Machine-learning estimates, not calculations

[ML-r2SCAN+rVV10] Ni(111) on top of Ti-terminated Ti2AlC(0001) (remark: this method has passed no lab check, and failed one on pairs that react): work of separation = 5.27 J/m²
[ML-r2SCAN+rVV10] Pm-3m KMgH3(100)/P21/c NdS2(100) interface: work of separation = 0.42 J/m²
[ML-r2SCAN+rVV10] P21/m HfSe3(001)/P-6m2 InSe(0001) interface: work of separation = 0.24 J/m²
[ML-r2SCAN+rVV10] Fm-3m CoSi2(110) on Imm2 Cu2SnTe3(121): work of separation = 1.43 J/m²
[ML-r2SCAN+rVV10] Pbam Y4C5(100)/Cmm2 V2MoO8(010) interface (remark: this method failed a lab check: work of separation): work of separation = 3.7 J/m²
[ML-r2SCAN+rVV10] P-62m TaN(10-11)/I4/mcm Fe2B(101) interface: work of separation = 3.23 J/m²
[ML-r2SCAN+rVV10] C2/m TaAs2(20-1)/Pm-3n Mo3Ga(110) interface: work of separation = 3.44 J/m²
[ML-r2SCAN+rVV10] P6422 TaSi2(0001)/C2/m Pt3Si(11-1) interface: work of separation = 4.12 J/m²
[ML-r2SCAN+rVV10] Fm-3m Ca(100)/Pm-3m BaNbO3(110) interface: work of separation = 1.49 J/m²
[ML-r2SCAN+rVV10] P63/mmc Cd(0001)/Cc Ga2Se3(010) interface (remark: this method failed a lab check: work of separation): work of separation = 0.58 J/m²
[ML-r2SCAN+rVV10] Fd-3m ZnGa2O4(111)/P-3m1 Ba5Nb4O15(0001) interface: work of separation = 2.15 J/m²
[ML-r2SCAN+rVV10] P63/m Nb3S4(11-20) on Pbam Ca2SnO4(010) (remark: this method failed a lab check: work of separation): work of separation = 1.3 J/m²